Surrogate-model predictions

surrogate r2SCAN+rVV10 run on HoS(100) deposited on Pd4Se(100) finished: interfacial work of separation = 2.65 J/m2
surrogate r2SCAN+rVV10 run on P63/mmc V2AlC(0001) on Fm-3m RbCl(100) (remark: this method failed a lab check: work of separation) finished: interfacial work of separation = 0.48 J/m2
surrogate r2SCAN+rVV10 run on HfH2(112) deposited on δ-NbN(100) finished: interfacial work of separation = 2.63 J/m2
surrogate r2SCAN+rVV10 run on ThNi2(10-10) deposited on Zr3Te(101) finished: interfacial work of separation = 3.65 J/m2
surrogate r2SCAN+rVV10 run on WP2(021) deposited on CuAl2(211) finished: interfacial work of separation = 2.01 J/m2
surrogate r2SCAN+rVV10 run on Sn(110) deposited on Ti3AlN(110) finished: interfacial work of separation = 3.48 J/m2
surrogate r2SCAN+rVV10 run on PtSi(101) deposited on KDyS2(0001) (remark: this method failed a lab check: work of separation) finished: interfacial work of separation = 0.41 J/m2
surrogate r2SCAN+rVV10 run on Pm-3m NdZn(110) on Ia-3 Ho2O3(110) (remark: this method failed a lab check: work of separation) finished: interfacial work of separation = 1.91 J/m2
surrogate r2SCAN+rVV10 run on ZrB2(10-11) deposited on ScPt(111) finished: interfacial work of separation = 3.06 J/m2
surrogate r2SCAN+rVV10 run on Pm-3m TiRu(110) on I4/mcm Hf2Si(101) finished: interfacial work of separation = 3.97 J/m2
surrogate r2SCAN+rVV10 run on AlTi4N3(0001) deposited on Nb3B2(100) finished: interfacial work of separation = 4.87 J/m2
surrogate r2SCAN+rVV10 run on Ag3Sn(100) deposited on Al4CO4(110) (remark: this method failed a lab check: work of separation) finished: interfacial work of separation = 0.51 J/m2
surrogate r2SCAN+rVV10 run on Ra(110) deposited on RuO2(110) finished: interfacial work of separation = 2.87 J/m2
surrogate r2SCAN+rVV10 run on NiSi(001) deposited on Sr2Sn(100) (remark: this method failed a lab check: work of separation) finished: interfacial work of separation = 1.7 J/m2
surrogate r2SCAN+rVV10 run on Pt(100) deposited on K2PdCl4(100) (remark: this method failed a lab check: work of separation) finished: interfacial work of separation = 0.28 J/m2
surrogate r2SCAN+rVV10 run on LaBi(100) deposited on CaF2(111) (remark: this method failed a lab check: work of separation) finished: interfacial work of separation = 0.48 J/m2